Machine-learning estimates, not calculations

- Pm-3m MgAu(110) on Cmc21 Si2N2O(010): ML-r2SCAN+rVV10 (remark: this method failed a lab check: work of separation) work per unit area to separate the interface into two free surfaces 1.79 J/m^2
- P6$_{3}$/mmc Ti$_{3}$SiC$_{2}$ (0001)/P6$_{3}$/mmc Pt$_{2}$B (0001): ML-r2SCAN+rVV10 work per unit area to separate the interface into two free surfaces 6.22 J/m^2
- P6$_{3}$/mmc C (0001)/Immm CsO (010): ML-r2SCAN+rVV10 (remark: this method failed a lab check: work of separation) work per unit area to separate the interface into two free surfaces 0.38 J/m^2
- Fd-3m NdPt2(110) on P42/nmc Nb4O5(100): ML-r2SCAN+rVV10 work per unit area to separate the interface into two free surfaces 3.42 J/m^2
- P6$_{3}$/mmc Ti (10$\bar{1}$1)/I4/mmm VNi$_{3}$ (112): ML-r2SCAN+rVV10 work per unit area to separate the interface into two free surfaces 4.98 J/m^2
- P6$_{3}$/mmc MgMoN$_{2}$ (0001)/R$\bar{3}$m CuRhO$_{2}$ (11$\bar{2}$0): ML-r2SCAN+rVV10 work per unit area to separate the interface into two free surfaces 2.69 J/m^2
- P6$_{3}$/mmc Mg (10$\bar{1}$1)/I4$_{1}$md TaAs (001): ML-r2SCAN+rVV10 work per unit area to separate the interface into two free surfaces 2.85 J/m^2
- Sr(001) on ZrO2(111) (baddeleyite structure): ML-r2SCAN+rVV10 (remark: this method failed a lab check: a work of adhesion's change between two substrates) reversible work per unit area to separate the interface into two free surfaces 0.83 J/m^2
- Pm$\bar{3}$m ScPt (110)/C2/c PrNbO$_{4}$ (22$\bar{1}$): ML-r2SCAN+rVV10 (remark: this method failed a lab check: work of separation) work per unit area to separate the interface into two free surfaces 1.57 J/m^2
- P6$_{3}$/mmc Tc (10$\bar{1}$1)/Fm$\bar{3}$m LiF (100): ML-r2SCAN+rVV10 (remark: this method failed a lab check: work of separation) work per unit area to separate the interface into two free surfaces 0.52 J/m^2
- I4$_{1}$/amd ScVO$_{4}$ (110)/Cmc2$_{1}$ Si$_{2}$N$_{2}$O (010): ML-r2SCAN+rVV10 work per unit area to separate the interface into two free surfaces 1.27 J/m^2
- Cmcm CaAg (111)/P$\bar{3}$m1 SrMg$_{2}$N$_{2}$ (0001): ML-r2SCAN+rVV10 (remark: this method failed a lab check: work of separation) work per unit area to separate the interface into two free surfaces 0.98 J/m^2
- F$\bar{4}$3m TaRuSb (100)/Fm$\bar{3}$m PbS (110): ML-r2SCAN+rVV10 work per unit area to separate the interface into two free surfaces 1.59 J/m^2
- P$\bar{6}$m2 NbN (10$\bar{1}$1)/P$\bar{4}$m2 AlGaAs$_{2}$ (112) [zincblende (110)]: ML-r2SCAN+rVV10 (remark: this method failed a lab check: work of separation) work per unit area to separate the interface into two free surfaces 2.22 J/m^2
- Fd$\bar{3}$m SrPd$_{2}$ (110)/R3m NiS (02$\bar{2}$1): ML-r2SCAN+rVV10 work per unit area to separate the interface into two free surfaces 2.13 J/m^2
- Pnma Rb$_{2}$ZnCl$_{4}$ (001)/P2$_{1}$2$_{1}$2$_{1}$ BaGeO$_{3}$ (001): ML-r2SCAN+rVV10 work per unit area to separate the interface into two free surfaces 0.45 J/m^2
- Pm$\bar{3}$m Ti$_{3}$InN (111)/R$\bar{3}$ NiTiO$_{3}$ (0001): ML-r2SCAN+rVV10 (remark: this method failed a lab check: work of separation) work per unit area to separate the interface into two free surfaces 2.68 J/m^2
- Fm$\bar{3}$m Pd (100)/Pm$\bar{3}$m ZrRu (100): ML-r2SCAN+rVV10 work per unit area to separate the interface into two free surfaces 5.29 J/m^2
- Pm$\bar{3}$m VTc (110)/R$\bar{3}$m PtCoO$_{2}$ (01$\bar{1}$2): ML-r2SCAN+rVV10 work per unit area to separate the interface into two free surfaces 3.72 J/m^2
- Pnma NiSi(111) on Fm-3m Cu(100): ML-r2SCAN+rVV10 work per unit area to separate the interface into two free surfaces 3.45 J/m^2
- F$\bar{4}$3m NbFeSb (110)/Pmc2$_{1}$ ScAlN$_{2}$ (010) [wurtzite (10-10)]: ML-r2SCAN+rVV10 work per unit area to separate the interface into two free surfaces 2.09 J/m^2
- Cmcm NiB (010)/P$\bar{3}$1m BaSb$_{2}$O$_{6}$ (10$\bar{1}$2): ML-r2SCAN+rVV10 (remark: this method failed a lab check: work of separation) work per unit area to separate the interface into two free surfaces 1.17 J/m^2
- In (101) coating on B-terminated ScB$_{2}$ (0001): ML-r2SCAN+rVV10 (remark: this method has passed no lab check, and failed one on pairs that react) reversible work per unit area to separate the interface into two free surfaces 2.41 J/m^2
- C2/c Nb$_{2}$O$_{5}$ (100)/P6$_{3}$/mmc Al$_{5}$C$_{3}$N (0001): ML-r2SCAN+rVV10 work per unit area to separate the interface into two free surfaces 1.35 J/m^2